A fitted model's guesses.

compound, functional, remark, ideal work of separation (W_sep) [J/m2]
TaN(101̄0) [P6̄m2] with a Ba₃In₂O₆(001) [I4/mmm] overlayer, ML-r2SCAN+rVV10, this method failed a lab check, 1.26
SmRh(111) [Pm3̄m] with a BaMoO₃(110) [Pm3̄m] overlayer, ML-r2SCAN+rVV10, this method failed a lab check, 2.10